Estimates from a network trained on simulations for possibly hypothetical materials (not calculations):

We ran ML-HSE06, on the structure from r2SCANh on Si2TeO7 [No. 205] and found that its HSE06 electronic dielectric constant is 2.6. When LaSrPSe [No. 123] is calculated with ML-HSE06, the ε∞ is 7.9. When CuC3Br3O4Cl [No. 2] is calculated with ML-r2SCAN and r2SCAN+rVV10, the ε∞ is 3.3. When RbTe [No. 140] is calculated with ML-r2SCAN and r2SCAN+rVV10, the ε∞ is 4.7. We ran ML-r2SCAN0 on ordered Mg0.75Hg0.25Te [No. 42] and found that its ε∞ is 5.8. We ran ML-r2SCANh on CeO2 [C2/m] and found that its ε∞ is 5.8. We ran ML-HSE06, on the structure from r2SCAN+U on PdZnV4O12 [No. 33] and found that its ε∞ is 4.3. We ran ML-r2SCAN on ordered Mg0.125Zn0.875MnSe0.25S1.75 [No. 156] and found that its ε∞ is 5.5. We ran ML-r2SCAN on MnZrS3 [P21/m] and found that its ε∞ (r2SCAN) is 9. When Al2Fe2Sb2O9 [No. 55] is calculated with ML-HSE06, the ε∞ is 4.2. When ZnGa2VO6 [C2/c] is calculated with ML-HSE06, on the structure from r2SCAN+U, the ε∞ is 4.1. When C18H15Br2NO2 [No. 7] is calculated with ML-r2SCAN and r2SCAN+rVV10, the ε∞ is 3.1.